crystal, symmetry, case, method, remark, result
ZnIn2TeSe3, P1, "Au(Zn) center, at the allowed chemical potentials that minimize its formation energy", ML-r²SCAN+rVV10 with HSE06 band edges, further charges may be stable, defect formation energy at mid-gap 0.93 eV
LuTaO4, I41/a, "Co(Ta) center, at the allowed chemical potentials that minimize its formation energy", ML-r²SCAN with HSE06 band edges, further charges may be stable, defect formation energy at mid-gap 0.45 eV
Ba2CdO3, C2/c, "Ba on Cd's site, in the growth that favours it most", ML-r²SCAN with HSE06 band edges, further charges may be stable, defect formation energy at mid-gap 1.39 eV
CaAl2O(BO3)2, R-3c, "C on O's site, in the growth that favours it most", ML-r²SCAN with HSE06 band edges, further charges may be stable, defect formation energy at mid-gap 4.61 eV
Nb3SeBr7, P3m1, H(i) center, "an ML model of the study of a defect (r²SCAN+rVV10, against HSE06's band edges)", further charges may be stable, "defect formation energy (DFE) with EF at the center of the band gap, under defect-favoring growth conditions 1.37 eV"
ZnGe2O5, P-1, "interstitial Zn, in the growth that favours it most", ML-r²SCAN with HSE06 band edges, further charges may be stable, defect formation energy at mid-gap 1.02 eV
Cu2ZnSiS2Se2, C2, Co(Si) center, "an ML model of the study of a defect (r²SCAN, against HSE06's band edges)", further charges may be stable, "defect formation energy (DFE) with EF at the center of the band gap, under defect-favoring growth conditions 0.94 eV"
AgBiSe2, R-3m, "C(Se) center, at the allowed chemical potentials that minimize its formation energy", ML-r²SCAN with HSE06 band edges, further charges may be stable, defect formation energy at mid-gap 4.37 eV
russellite Bi2WO6, -, N(O) center, "an ML model of the study of a defect (r²SCAN, against HSE06's band edges)", further charges may be stable, "defect formation energy (DFE) with EF at the center of the band gap, under defect-favoring growth conditions 2.80 eV"
CuGaTeS, Cc, "Mg(Ga) center, at the allowed chemical potentials that minimize its formation energy", ML-r²SCAN with HSE06 band edges, further charges may be stable, defect formation energy at mid-gap 0.33 eV
SmBi2O4Br, P4/mmm, Te(Br) center, "an ML model of the study of a defect (r²SCAN, against HSE06's band edges, with one trapped carrier's self-interaction removed)", further charges may be stable, "defect formation energy (DFE) with EF at the center of the band gap, under defect-favoring growth conditions 0.60 eV"
ordered Hf0.75Zr0.25S2, R-3m, "Re(Hf) center, at the allowed chemical potentials that minimize its formation energy", ML-r²SCAN+rVV10 with HSE06 band edges, further charges may be stable, defect formation energy at mid-gap 0.83 eV
ordered Ag3Nb0.5Ta0.5Te4, P-42m, "V(Nb) center, at the allowed chemical potentials that minimize its formation energy", ML-r²SCAN+rVV10 with HSE06 band edges, further charges may be stable, defect formation energy at mid-gap 1.94 eV
MgSnN2, Pna21, V on Sn's site, "an ML model of the study of a defect (r²SCAN+rVV10, against HSE06's band edges, with one trapped carrier's self-interaction removed)", further charges may be stable, "defect formation energy (DFE) with EF at the center of the band gap, under defect-favoring growth conditions 0.22 eV"
ordered AlSb0.125As0.875, F-43m, "Hg(Al) center, at the allowed chemical potentials that minimize its formation energy", ML-r²SCAN with HSE06 band edges, further charges may be stable, defect formation energy at mid-gap 1.17 eV
Al4Ge3Se6S18, P4/nmm, N(i) center, "an ML model of the study of a defect (r²SCAN+rVV10, against HSE06's band edges)", further charges may be stable, "defect formation energy (DFE) with EF at the center of the band gap, under defect-favoring growth conditions 2.74 eV"
Y3ScO6, Ia-3, "Mg on Sc's site, in the growth that favours it most", ML-r²SCAN with HSE06 band edges, further charges may be stable, defect formation energy at mid-gap 0.37 eV
SbAsSeS2, Pnma, "V(Se) center, at the allowed chemical potentials that minimize its formation energy", ML-r²SCAN with HSE06 band edges, further charges may be stable, defect formation energy at mid-gap 0.81 eV
Na2PbMgO4, "P2/m, no. 10", "Dy atom occupying a Pb lattice site, Δμ at the growth limit of lowest defect ΔHf", ML-r²SCAN with HSE06 band edges, further charges may be stable, defect formation energy at mid-gap 1.40 eV
PbB2Se4, P21/c, "interstitial P, in the growth that favours it most", ML-r²SCAN+rVV10 with HSE06 band edges, further charges may be stable, defect formation energy at mid-gap 1.95 eV
monoclinic SmPO4, -, "O(i) center, at the allowed chemical potentials that minimize its formation energy", ML-r²SCAN with HSE06 band edges, further charges may be stable, defect formation energy at mid-gap 2.67 eV
SrAl2O(BO3)2, R32, "O vacancy, in the growth that favours it most", ML-r²SCAN with HSE06 band edges, further charges may be stable, defect formation energy at mid-gap 1.90 eV
InSe, P63/mmc, Ge(In) center, "an ML model of the study of a defect (r²SCAN+rVV10, against HSE06's band edges)", further charges may be stable, "defect formation energy (DFE) with EF at the center of the band gap, under defect-favoring growth conditions 0.63 eV"
B4C, Cm, Cr(B) center, "an ML model of the study of a defect (r²SCAN, against HSE06's band edges)", further charges may be stable, "defect formation energy (DFE) with EF at the center of the band gap, under defect-favoring growth conditions 3.09 eV"
Y2NiTiS6, P21/c, "Au on Ti's site, in the growth that favours it most", ML-r²SCAN with HSE06 band edges, further charges may be stable, defect formation energy at mid-gap 1.49 eV
LiYRuH6, F-43m, "I on Y's site, in the growth that favours it most", ML-r²SCAN+rVV10 with HSE06 band edges, further charges may be stable, defect formation energy at mid-gap 4.00 eV
Zn2Mo3O8, P63mc, Hf(Mo) center, "an ML model of the study of a defect (r²SCAN, against HSE06's band edges)", further charges may be stable, "defect formation energy (DFE) with EF at the center of the band gap, under defect-favoring growth conditions 1.25 eV"
CuSiAsS, R3m, "Si(Cu) center, at the allowed chemical potentials that minimize its formation energy", ML-r²SCAN with HSE06 band edges, further charges may be stable, defect formation energy at mid-gap 2.72 eV
LiAgBeSnTe4, I-4, H(i) center, "an ML model of the study of a defect (r²SCAN+rVV10, against HSE06's band edges)", further charges may be stable, "defect formation energy (DFE) with EF at the center of the band gap, under defect-favoring growth conditions 1.75 eV"
SrO2, I4/mmm, N on O's site, "an ML model of the study of a defect (r²SCAN, against HSE06's band edges)", further charges may be stable, "defect formation energy (DFE) with EF at the center of the band gap, under defect-favoring growth conditions 2.85 eV"
BaMg5Bi4, P-3m1, "O(Bi) center, at the allowed chemical potentials that minimize its formation energy", ML-r²SCAN+rVV10 with HSE06 band edges, further charges may be stable, defect formation energy at mid-gap 2.19 eV
Cu3NbSe2S2, Cmm2, "F(Se) center, at the allowed chemical potentials that minimize its formation energy", ML-r²SCAN with HSE06 band edges, further charges may be stable, defect formation energy at mid-gap 2.00 eV